formula & theory & remark & electron barrier [eV] \\
\hline
Ir(100) on Ba3Nb2O8(01-12) & ML-r2SCAN+rVV10 with HSE06 band edges & this method failed a lab check & 2.9 \\
PtAl(100) on YNbO4(010) & ML-r2SCAN+rVV10 with HSE06 band edges & this method failed a lab check & 0.7 \\
Nb(100) on InS(101) & ML-r2SCAN+rVV10 with HSE06 band edges & this method failed a lab check & 0.6 \\
I41/amd MoB(001) on P42/m La2Pd2O5(100), fit 2 & ML-r2SCAN+rVV10 with HSE06 band edges & this method failed a lab check & 0.8 \\
TiC(100) on AgSbF6(100) & ML-r2SCAN+rVV10 with HSE06 band edges & this method failed a lab check & 0.4 \\
Nb4O5(100) on BaF2(111) & ML-r2SCAN+rVV10 with HSE06 band edges & this method failed a lab check & 2.2 \\
NdZn(110) on RbPrS2(10-11) (R-3m) & ML-r2SCAN+rVV10 with HSE06 band edges & this method failed a lab check; 4f levels left out & 0.1 \\
Re(10-11) on CaO(100) & ML-r2SCAN+rVV10 with HSE06 band edges & this method failed a lab check & 1.8 \\
BaPd(010) on OsSb2(010) & ML-r2SCAN+rVV10 with HSE06 band edges & this method failed a lab check & 0.1 \\
FeNi3(110) on cubic LaAlO3(100) & ML-r2SCAN+rVV10 with HSE06 band edges & this method failed a lab check & 1.4 \\
Fm-3m Pt(111) on Cmc21 Al4CO4(010) & ML-r2SCAN+rVV10 with HSE06 band edges & this method failed a lab check & 2.6 \\
Ti5Si4(001) on CdP2(100) & ML-r2SCAN+rVV10 with HSE06 band edges & this method failed a lab check & 1.0 \\